Estimates for ideal, clean interfaces

Compound	Theory	Remark	Work of separation [J/m²]
P63/mmc CuScO2(10-10) on Pm-3m CsCl(110)	ML-r²SCAN+rVV10	-	0.42
Cu(111) on YTaO4(−111) (M′-fergusonite structure)	ML-r²SCAN+rVV10	this method failed a lab check: a work of adhesion's change between two substrates	0.74